# Output of a DFT surrogate for materials that may not exist

Within ML-r2SCAN+rVV10 with HSE06 band edges, NiAl(110) on Mg-ended KMgF3(001) (cubic perovskite structure) is found to have an electron Schottky barrier of 4.27 eV.
Within ML-r2SCAN, the Sc₃Hf₂B₄In₃ (112̄1) surface in P6₃/mmc, hexagonal is found to have a workfunction of 3.70 eV.
Within ML-HSE06+SOC, InAs/In₀.₁₂₅Al₀.₈₇₅As₀.₁₈₇₅Sb₀.₈₁₂₅, strained to GaSb (001) (remark: this method failed a lab check) is found to have a valence-band edge of InAs above that of In₀.₁₂₅Al₀.₈₇₅As₀.₁₈₇₅Sb₀.₈₁₂₅ of -0.17 eV.
Within ML-r2SCAN with HSE06 band edges, Si replacing Ac in La₃AcO₆ in Cmc2₁, orthorhombic (defect formation energy minimized over growth conditions) (remark: further charges may be stable) is found to have a defect formation energy at mid-gap of 1.18 eV.
the a-Al₀.₅Dy₀.₅O₁.₀₉N₀.₂₇/GaN interface was studied in ML-r2SCAN with hybrid band edges (remark: a learned potential made the glass; this method failed a lab check; 4f levels left out), where its conduction band offset (Al₀.₅Dy₀.₅O₁.₀₉N₀.₂₇ relative to GaN) equals 1.56 eV.
Within ML-r2SCAN+rVV10, amorphous Mg61In29Ga10 oxide (remark: a learned potential made the glass) is found to have a modulus of elasticity of 119 GPa.
Within ML-r2SCAN+rVV10, CsRbTlBr₃ in P2₁/m, monoclinic is found to have an effective mass of electrons of 0.82 m_e.
MgO₂H₂ (0001) (P3̄m1) grown on CdSe (101̄0) (P6₃mc) was studied in ML-r2SCAN+rVV10 with HSE06 band edges, where its valence-band edge of MgO₂H₂ above that of CdSe equals 0.04 eV.
Within ML-r2SCAN+rVV10, Ge16H6O10V2 in I4122 is found to have a mh* of 2.27 m_e.
Within ML-r2SCAN+rVV10 with HSE06 band edges, Se on I's site in ZrNI in R-3m (remark: further charges may be stable) is found to have a charge-state transition level (0/-) referenced to the VBM of 0.17 eV.
the Sr₂CdIn₃ (011̄2) surface in P3m1, trigonal was studied in ML-RPBE, where its DFT-RPBE adsorption energy E_ads of S equals -1.78 eV.
Fe(110) on KBr(001) (rock salt structure) was studied in ML-r2SCAN+rVV10 with HSE06 band edges, where its electron Schottky barrier equals 1.86 eV.
the Ta (110)/1L-Sb₂Te₃ contact was studied in ML-r2SCAN+rVV10 with HSE06 band edges (remark: this method failed a lab check), where its electron Schottky barrier equals -0.10 eV.
Within ML-r2SCAN, ZrV3Co12N3 in Pmc21 is found to have an electrical resistivity at 300 K of 116 uOhm cm.
Within ML-r2SCAN, CsP₇ in I4₁/acd, tetragonal is found to have an effective mass of electrons of 1.83 m_e.
KAgZrS₃ in Cmcm, orthorhombic was studied in ML-r2SCAN, where its ε∞ (r2SCAN) equals 6.93.